Surrogate-model predictions

β-silicon carbide, sulfur–arsenic defect pair (S$_{C}$–As$_{Si}$) | ML-HSE06 hybrid DFT | binding energy E$_b$ (positive means attraction) for (As$_{Si}$-S$_{C}$) (q = +1) formed from As$_{Si}$ (q = +1) + S$_{C}$ (q = +2) + 2 e⁻: -0.1 eV
wurtzite GaN [P63mc], Cd on Ga's site next to P on Ga's site | ML-HSE06 hybrid DFT | binding energy E$_b$ (positive means attraction) for (Cd$_{Ga}$-P$_{Ga}$) (q = +1) formed from Cd$_{Ga}$ (q = -1) + P$_{Ga}$ (q = +2): 1.18 eV
polar orthorhombic hafnium oxide [Pca2$_1$, #29], oxygen–tungsten defect pair (O$_{i}$–W$_{Hf}$) | estimated HSE06 hybrid DFT | binding energy E$_b$ (positive means attraction) for neutral defects: 2.86 eV
hexagonal La2O3 [P-3m1], Al on La's site next to Si on La's site | ML-HSE06 hybrid DFT | binding energy E$_b$ (positive means attraction) for (Al$_{La}$-Si$_{La}$) (q = +2) formed from Al$_{La}$ (q = +1) + Si$_{La}$ (q = +1): 0.28 eV
zinc-blende boron arsenide, interstitial hafnium diffusion, q = +4 | surrogate r2SCAN meta-GGA | migration barrier: 2.69 eV
rutile germanium dioxide, indium–vacancy pair moving on the germanium sublattice, q = -5 | surrogate r2SCAN meta-GGA | migration barrier: 2.51 eV
B4 zinc oxide, silicon–magnesium defect pair (Si$_{O}$–Mg$_{Zn}$) | ML-estimated HSE06 hybrid DFT | binding energy E$_b$ (positive means attraction) for E$_F$ at the VBM: 0.19 eV
zinc-blende aluminum arsenide, tungsten–sulfur defect pair (W$_{Al}$–S$_{As}$) | ML-predicted HSE06 hybrid DFT | binding energy E$_b$ (positive means attraction) for (S$_{As}$-W$_{Al}$) (q = +1) formed from S$_{As}$ (q = +1) + W$_{Al}$ (q = 0): 0.52 eV
sphalerite-type cadmium telluride, phosphorus–fluorine defect pair (P$_{Te}$–F$_{Te}$) | ML-HSE06 hybrid DFT | binding energy E$_b$ (positive means attraction) for E$_F$ at the CBM: 0.34 eV
2H-tungsten diselenide, beryllium–titanium defect pair (Be$_{i}$–Ti$_{W}$) | ML-HSE06 hybrid DFT | binding energy E$_b$ (positive means attraction) for (Ti$_{W}$-Be$_{i}$) (q = 0) formed from Ti$_{W}$ (q = -2) + Be$_{i}$ (q = +2): 1.95 eV
wurtzite aluminum nitride, molybdenum–barium defect pair (Mo$_{Al}$–Ba$_{Al}$) | ML-estimated HSE06 hybrid DFT (remark: shallow levels aren't counted) | trap level E$_t$ − E$_v$ (-/2-): 5.14 eV
β-silicon nitride [P6$_3$/m, #176], chromium–niobium defect pair (Cr$_{i}$–Nb$_{Si}$) | estimated HSE06 hybrid DFT | binding energy E$_b$ (positive means attraction) for (Nb$_{Si}$-Cr$_{i}$) (q = +3) formed from Nb$_{Si}$ (q = +1) + Cr$_{i}$ (q = +2): -0.74 eV
β-gallium oxide, phosphorus–vacancy pair moving on the gallium sublattice, q = -1 | surrogate r2SCAN meta-GGA | migration barrier: 3.64 eV
wurtzite beryllium oxide [P6$_3$mc, #186], titanium–scandium defect pair (Ti$_{Be}$–Sc$_{Be}$) | estimated HSE06 hybrid DFT (remark: shallow levels aren't counted) | trap level E$_t$ − E$_v$ (3+/2+): 3.11 eV
bixbyite indium oxide, nickel–nitrogen defect pair (Ni$_{i}$–N$_{O}$) | estimated HSE06 hybrid DFT | binding energy E$_b$ (positive means attraction) for Fermi level at the host's own trapped hole's level: -2.54 eV
Sc2O3 [Ia-3], Sr migration by the vacancy mechanism, bixbyite, on Sc's site, paired with a vacancy of Sc, charge -4 | ML-estimated r2SCAN meta-GGA | migration barrier: 2.65 eV